Properties predicted by machine learning:

At the ML-r2SCAN level, Y$_7$MgCu$_{11}$Br$_{14}$O$_{12}$ (Cmme) shows an effective hole mass of 7 m0.

According to ML-r2SCAN, Ca$_3$Pd$_6$Zn$_5$ (Immm) has an unscreened plasma frequency of 4.3 eV.

At the ML-PBE0 level, BaLi$_2$Ca$_2$Re$_2$O$_{11}$ (Pm) shows a high-frequency dielectric constant of 3.9.

According to ML-r2SCAN+rVV10 with HSE06 band edges, BaTiO$_3$(100) [Amm2]/YVO$_4$(110) [I4$_1$/amd] has a valence band offset E$_v$(BaTiO$_3$) − E$_v$(YVO$_4$) of 1.1 eV.

At the ML-r2SCAN level, Tl$_2$Mg$_3$Te$_6$ (C2/m) shows a ΔE$_f$ of -0.6 eV/atom.

At the ML-r2SCANh level, HgZn$_3$Ge$_4$As$_8$ (Cc) shows an ε$_s$ of 16.

At the ML-r2SCAN+rVV10 with HSE06 band edges level, a film of FePt(101) [P4/mmm] on HfS$_2$(0001) [P-3m1] (remark: this method failed a lab check) shows an E$_c$ − E$_F$ at the interface of 0.3 eV.

According to ML-r2SCAN, F6RaSn (Cmme) has an effective hole mass of 6 m0.

According to ML-r2SCAN, Sr$_2$CaPd$_2$ (P4/mbm) has an unscreened plasma frequency of 2.1 eV.

According to ML-r2SCAN with HSE06's shift, GeSiSe glass (atomic ratio Ge:Si:Se = 12:18:70) (remark: a learned potential made the glass; this method failed a lab check) has a predicted Tauc gap of 1.9 eV.

At the ML-HSEsol level, Mg$_3$ZnSi$_3$Sb$_2$P$_2$ (I-4m2) shows a predicted bandgap energy of 0.6 eV.

According to ML-r2SCAN, Os in Mo at 450 K has a grain boundary segregation free energy of -0.9 eV.

At the ML-r2SCAN with HSE06 band edges level, the H$_\text{i}$ defect in Ba$_2$P$_2$TeO$_9$ (P-1) (in the growth regime where the defect forms most readily) (remark: further charges may be stable) shows a formation energy with the Fermi level at midgap of 0.8 eV.

At the ML-r2SCAN+rVV10 level, the (2-1-11) surface plane of Sc$_6$VZr$_2$Au$_6$ (P-31m) shows a work function Φ of 3.7 eV.

According to ML-HSE06, the (0001) surface plane of SrFeRuO$_6$ (P312) (from the bulk band edges) has a valence band maximum below the vacuum level of 4.6 eV.

According to ML-RPBE, the (110) surface plane of Na$_3$AlIn$_7$P$_9$ (F-43m) has a ΔE_H (RPBE) of -0.1 eV.

At the ML-r2SCAN+rVV10 level, CuP3Se6 (C2) (remark: without LO-TO splitting) shows a top zone-centre optical mode of 478 cm^-1.

At the ML model of the study of adsorption in HSE06 (starting from r2SCAN's structures) level, the (01-12) surface plane of Rh$_2$Te$_3$ (R-3c) shows a ΔE_H* (HSE06) of 0.0 eV.

At the ML-r2SCAN level, the amorphous SiO$_2$/HfO$_2$ interface with 3.6×10¹⁴ cations per cm² (50% La, 50% Lu) added as an oxide layer (remark: a learned potential made the glass; this method failed a lab check; the HfO2 is largely crystalline) shows a threshold-voltage change (ΔV$_{TH}$) of -0.45 V.

According to ML-r2SCAN, the (011) surface plane of ZrPt (Cmcm) has a γ$_{surf}$ of 1.9 J/m2.

According to ML-r2SCAN+rVV10, the (121) surface plane of Ba$_3$Zn$_9$Se$_4$S$_8$ (P2/c) (from the bulk band edges) has a valence band maximum below the vacuum level of 5.4 eV.

At the ML-r2SCAN+rVV10 level, Y$_4$Sc$_{16}$Sb$_5$As$_{15}$ (Immm) shows an unscreened plasma frequency of 2.2 eV.

At the ML model of a dielectric-dependent hybrid+SOC level, SrTiO3/AgTa0.25Nb0.75O3 on BaHf0.75Ti0.25O3(001) (remark: this method failed a lab check) shows a conduction band offset E$_c$(AgTa$_{0.25}$Nb$_{0.75}$O$_3$) − E$_c$(SrTiO$_3$) of -0.4 eV.

According to ML-r2SCAN, amorphous Y81B10Zr9 (remark: a learned potential made the glass) has a mass per unit volume of 4.6 g/cm^3.